Formula	Functional	Specific interfacial energy [J/m²]
Nb3Ga on AlSb(001)	ML-r2SCAN	0.75